Surrogate-model predictions

| Formula | Theory | Remark | Work of separation [J/m^2] |
|---|---|---|---|
| tetragonal Sn(110) deposited on rhombohedral CaGa2As2(10-14) | ML-r2SCAN+rVV10 | this method failed a lab check: work of separation | 0.8 |
| tetragonal V3B2(201) deposited on hexagonal Nb4AlC3(0001) | ML-r2SCAN+rVV10 | - | 5.2 |
| hexagonal PdTe(10-10) deposited on hexagonal Hf3Al3C5(0001) | ML-r2SCAN+rVV10 | - | 2.1 |
| D03 Fe3Si(111) deposited on zircon-type ZrSiO4(100) | ML-r2SCAN+rVV10 | this method failed a lab check: work of separation | 1.5 |
| CsCl-type TiTc(111) deposited on cubic ZrN(100) | ML-r2SCAN+rVV10 | - | 3.5 |
| tetragonal MoSi2(110) deposited on cubic GaP(111)B | ML-r2SCAN+rVV10 | this method failed a lab check: work of separation | 1.8 |
| I222 Ag2BaSnS4(010) on P63/mmc SrIn2P2(0001) | ML-r2SCAN+rVV10 | - | 1.2 |
| body-centered cubic Ta(110) deposited on cubic LaMg(110) | ML-r2SCAN+rVV10 | - | 2.6 |